Approximate values from a learned model.

C₆H₁₂N₄OS (space group P1̄) was studied in ML-r2SCAN+rVV10, where its estimated band gap equals 3.40 eV.
Within ML-r2SCAN+rVV10, CrMoO₂Se₂ (space group P6̄m2) is found to have an estimated band gap of 0.00 eV.
Within ML-r2SCAN+rVV10, BF₄H₃O (space group P1̄) is found to have an estimated band gap of 7.71 eV.
Within ML-DFT (r2SCAN), Ir₃V (space group P6₃/mmc) is found to have an estimated band gap of 0.00 eV.